Machine-learning estimates for known or invented materials (not calculations).

[ML-DFT-r2SCAN] thallium hafnium selenide Tl2Hf3Se6 (C2/m, monoclinic): predicted bandgap energy = 0.00 eV